ML-DFT-r2SCAN gives Y3ZnN (space group Cmcm) a shear modulus of 47.6 GPa.

ML-DFT-r2SCAN gives Al2Cu12PdAu (space group P-6, hexagonal) a shear modulus of 50 GPa.

ML-DFT-r2SCAN predicts that TiNAgZn (space group I-4m2, tetragonal) has a shear modulus of 51 GPa.

ML-r²SCAN+U gives Ra2CoReO6 (space group Fm-3m, cubic) a shear modulus of 59 GPa.

ML-r²SCAN+rVV10 predicts that MnGePdSe2S4 (space group P2/m, monoclinic) has a shear modulus of 22.7 GPa.

ML-DFT-r2SCAN gives LaGaSi (space group Pnma, orthorhombic) a shear modulus of 48.6 GPa.

ML-DFT-r2SCAN gives AlPd4 (space group P4/n, tetragonal) a shear modulus of 50 GPa.

ML-r²SCAN+rVV10 predicts that Cs2AgCl3 (space group Pnma, orthorhombic) has a shear modulus of 7.7 GPa.

ML-DFT-r2SCAN predicts that NaSrYH6 (space group P-6) has a shear modulus of 31.2 GPa.

ML-r²SCAN+rVV10 predicts that Cu2Ge2Te3 (space group P2_1, monoclinic) has a shear modulus of 24.3 GPa.

ML-DFT-r2SCAN predicts that Zn2GaNa (space group P4/mmm, tetragonal) has a shear modulus of 19.4 GPa.

ML-DFT-r2SCAN predicts that Rb4Ba12Cu8O23 (space group I-4m2, tetragonal) has a shear modulus of 35.5 GPa.

ML-DFT-r2SCAN gives Sr4Ca2C6F3 (space group C2/m) a shear modulus of 29.5 GPa.

ML-DFT-r2SCAN gives La2Cu2Al (space group C2/c, monoclinic) a shear modulus of 20.0 GPa.

ML-r²SCAN+U gives Fe2MoO6 (space group Pm, monoclinic) a shear modulus of 37.8 GPa.

ML-DFT-r2SCAN predicts that UPt6Sn (space group P4/mmm, tetragonal) has a shear modulus of 54 GPa.